Values estimated by a neural network for known or invented materials (not simulated directly):

With ML-r2SCAN and r2SCAN+rVV10, we obtain for monoclinic K3Cu3Ta2S8 (space group #5) a total (electronic + ionic) dielectric constant of 7.3.
Calculations on rhombohedral bismuth indate (BiInO3) (space group #161) with ML-r2SCANh yield a total (electronic + ionic) dielectric constant of 29.9.
Calculations on tetragonal iron(II) niobate (FeNb2O6) (space group #136) with ML-HSE06 yield a total (electronic + ionic) dielectric constant of 50.5.
With ML-r2SCAN+U and HSE06, we obtain for orthorhombic MnIn2TeH8 (space group #65) a total (electronic + ionic) dielectric constant of 12.9.
Calculations on Ge3O4 (space group P42/mbc) with ML-r2SCAN yield a total (electronic + ionic) dielectric constant of 14.4.
With ML-r2SCAN+U and HSE06, we obtain for orthorhombic CaMg3Mn2CuF14 (space group #60) a total (electronic + ionic) dielectric constant of 7.1.
Calculations on tetragonal BeCdSi2P4 (space group #82) with ML-r2SCAN yield a total (electronic + ionic) dielectric constant of 11.2.
Calculations on cubic Bi3In5O12 (space group #230) with ML-r2SCAN yield a total (electronic + ionic) dielectric constant of 55.1.
With ML-r2SCAN and r2SCAN+rVV10, we obtain for hexagonal magnesium iodide (MgI2) (space group #189) a total (electronic + ionic) dielectric constant of 7.4.
With ML-r2SCAN, we obtain for triclinic Li4Al2Ti5V4O25 (space group #1) a total (electronic + ionic) dielectric constant of 24.9.
With ML-r2SCAN, we obtain for rhombohedral potassium hexafluoroaurate (KAuF6) (space group #166) a total (electronic + ionic) dielectric constant of 5.02.
Calculations on orthorhombic SrCaLaOF5 (space group #19) with ML-r2SCAN and r2SCAN+rVV10 yield a total (electronic + ionic) dielectric constant of 11.0.
Calculations on cubic Cu3TaO4 (space group #215) with ML-r2SCANh yield a total (electronic + ionic) dielectric constant of 9.0.
With ML-r2SCAN+rVV10 and HSE06, we obtain for orthorhombic chromium(VI) oxide (CrO3) (space group #40) a total (electronic + ionic) dielectric constant of 6.28.
With ML-r2SCAN, we obtain for cubic europium disilicate (Eu2Si2O7) (space group #217) a total (electronic + ionic) dielectric constant of 10.6.
Calculations on orthorhombic SrZn15S16 (space group #36) with ML-r2SCANh yield a total (electronic + ionic) dielectric constant of 8.7.
With ML-r2SCAN+U and HSE06, we obtain for triclinic Ca3Co5P10Pb2O35 (space group #2) a total (electronic + ionic) dielectric constant of 10.7.
Calculations on triclinic RuP3 (space group #2) with ML-r2SCAN yield a total (electronic + ionic) dielectric constant of 20.6.
With ML-HSE06, we obtain for triclinic Ba2UOF6 (space group #2) a total (electronic + ionic) dielectric constant of 11.8.
With ML-PBEsol+U, we obtain for trigonal Ho5Zn3P2Ir2O20 (space group #143) a total (electronic + ionic) dielectric constant of 17.6.
With ML-r2SCAN+U and HSE06, we obtain for monoclinic KBa2V4PoF21 (space group #15) a total (electronic + ionic) dielectric constant of 9.3.
Calculations on monoclinic diantimony pentasulfide (Sb2S5) (space group #12) with ML-r2SCAN and r2SCAN+rVV10 yield a total (electronic + ionic) dielectric constant of 23.9.
Calculations on cubic barium calcium tungstate with ML-HSE06 yield a total (electronic + ionic) dielectric constant of 28.7.
Calculations on Bi2ZnZrO6 (space group P21/c) with ML-r2SCAN yield a total (electronic + ionic) dielectric constant of 75.
Calculations on BaLa2NbN4F (space group I4/mcm) with ML-r2SCAN yield a total (electronic + ionic) dielectric constant of 32.7.
With ML-r2SCAN+U and HSE06, we obtain for monoclinic Sm8YFe7O24 (space group #5) a total (electronic + ionic) dielectric constant of 26.7.
Calculations on monoclinic ZnWSiN4 (space group #4) with ML-r2SCAN yield a total (electronic + ionic) dielectric constant of 10.1.
With ML-r2SCAN, we obtain for rhombohedral Tl6PoO6 (space group #148) a total (electronic + ionic) dielectric constant of 29.5.
Calculations on monoclinic Rb2Sn2S3 (space group #14) with ML-r2SCAN and r2SCAN+rVV10 yield a total (electronic + ionic) dielectric constant of 10.3.
With ML-r2SCAN, we obtain for monoclinic NiGe(VO4)2 (space group #12) a total (electronic + ionic) dielectric constant of 10.4.
Calculations on tetragonal Cs2Mg2RhSb3O12 (space group #81) with ML-r2SCAN yield a total (electronic + ionic) dielectric constant of 8.3.
Calculations on trigonal SrSnSO6 (space group #163) with ML-r2SCAN yield a total (electronic + ionic) dielectric constant of 9.4.